Surrogate-model predictions

| Crystal | Method | Remark | Result |
|---|---|---|---|
| Im-3m W(111) on P6/mmm AlB2(10-11) | ML-predicted r2SCAN+rVV10 | - | work of separation (WoS) 4.02 J m⁻² |
| FeSn (0001) (P6/mmm) on top of Mg (0001) (P6₃/mmc) | ML-predicted r2SCAN+rVV10 | - | work of separation (WoS) 2.23 J m⁻² |
| ZrAl₃ (101) (I4/mmm) on top of MgPd (111) (Pm3̄m) | ML-predicted r2SCAN+rVV10 | - | work of separation (WoS) 3.4 J m⁻² |
| ZrN (100) (Fm3̄m) on top of TaTe₄ (100) (P4/mcc) | ML-predicted r2SCAN+rVV10 | - | work of separation (WoS) 1.1 J m⁻² |
| Im-3m Fe(100) on P63/mmc Ti2AlC(0001) | ML-predicted r2SCAN+rVV10 | - | work of separation (WoS) 4.4 J m⁻² |
| La (001) on a Si₂N₂O (110) substrate | ML-predicted r2SCAN+rVV10 | this method failed its lab check | interfacial cleavage energy 2.53 J m⁻² |
| Tl (0001) on a LaAlO₃ (112̄0) substrate | ML-predicted r2SCAN+rVV10 | this method failed a lab check: a work of adhesion's change between two substrates | interfacial cleavage energy 0.5 J m⁻² |
| SrTa₂O₆ (001) (Pnma) on top of Sr₂GeSe₄ (100) (Ama2) | ML-predicted r2SCAN+rVV10 | - | work of separation (WoS) 0.79 J m⁻² |
| Fe₂B (211) (I4/mcm) on top of VRh₃ (100) (Pm3̄m) | ML-predicted r2SCAN+rVV10 | - | work of separation (WoS) 5.13 J m⁻² |
| BP (110) (F4̄3m) on top of BaTe₃ (100) (P4̄2₁m) | ML-predicted r2SCAN+rVV10 | - | work of separation (WoS) 0.84 J m⁻² |
| NbB (001) (Cmcm) on top of Lu (101̄0) (P6₃/mmc) | ML-predicted r2SCAN+rVV10 | - | work of separation (WoS) 3.65 J m⁻² |
| Ti (101̄1) (P6₃/mmc) on top of MnPt (001) (P4/mmm) | ML-predicted r2SCAN+rVV10 | - | work of separation (WoS) 4.77 J m⁻² |
| MoO₂ (100) (P4₂/mnm) on top of Bi₂Ir₂O₇ (100) (Fd3̄m) | ML-predicted r2SCAN+rVV10 | - | work of separation (WoS) 1.1 J m⁻² |
| Tm (101̄0) (P6₃/mmc) on top of PrOI (001) (P4/nmm) | ML-predicted r2SCAN+rVV10 | this method failed a lab check: work of separation | work of separation (WoS) 0.61 J m⁻² |
| InSe (0001) (P6̄m2) on top of BaCu₂Se₂ (101) (Pnma) | ML-predicted r2SCAN+rVV10 | - | work of separation (WoS) 0.25 J m⁻² |
| P42/mnm V8N(100) on Fm-3m LiI(100) | ML-predicted r2SCAN+rVV10 | this method failed a lab check: work of separation | work of separation (WoS) 1.03 J m⁻² |
| Pt₅Se₄ (001) (P2₁/c) on top of KNdTe₂ (101̄4) (R3̄m) | ML-predicted r2SCAN+rVV10 | this method failed a lab check: work of separation | work of separation (WoS) 0.85 J m⁻² |
| NbRh₃ (100) (Pm3̄m) on top of Ag (100) (Fm3̄m) | ML-predicted r2SCAN+rVV10 | - | work of separation (WoS) 3.28 J m⁻² |
| Si₃N₄ (101̄0) (P31c) on top of CaHCl (001) (P4/nmm) | ML-predicted r2SCAN+rVV10 | - | work of separation (WoS) 0.52 J m⁻² |
| NdGa₂ (0001) (P6/mmm) on top of SrO (100) (Fm3̄m) | ML-predicted r2SCAN+rVV10 | this method failed a lab check: work of separation | work of separation (WoS) 1.07 J m⁻² |
| Pm-3m ScPd3(110) on I4/mmm Tb2O2Te(103) | ML-predicted r2SCAN+rVV10 | this method failed a lab check: work of separation | work of separation (WoS) 1.77 J m⁻² |
| Ce (111) on a LiF (110) substrate | ML-predicted r2SCAN+rVV10 | this method failed a lab check: a work of adhesion's change between two substrates | interfacial cleavage energy 0.77 J m⁻² |
| P4/mmm MnPt(110) on I-42d AgInS2(110) | ML-predicted r2SCAN+rVV10 | this method failed a lab check: work of separation | work of separation (WoS) 1.66 J m⁻² |
| Fd-3m YRh2(100) on I41/a CaWO4(001) | ML-predicted r2SCAN+rVV10 | this method failed a lab check: work of separation | work of separation (WoS) 1.59 J m⁻² |